Ga3PTe3 [Pc] (300 K) was studied in ML-r2SCAN, where its lattice contribution to thermal conductivity in the isotopically pure limit equals 5.1 W/(m·K).